ML-r2SCAN+rVV10 gives amorphous As12Ge35Te53 (remark: a learned potential made the glass) a density of 5.34 g/cm³.